Machine-learning estimates, not calculations

formula  space group  case  functional  binding energy (positive if they attract) (Fe_i(0) + vanadium_i(0) → Fe_i–vanadium_i(0)) [eV]
HfO2  Pca21  interstitial Fe next to interstitial vanadium (V, which isn't a vacancy)  ML-hybrid DFT (HSE06)  0.49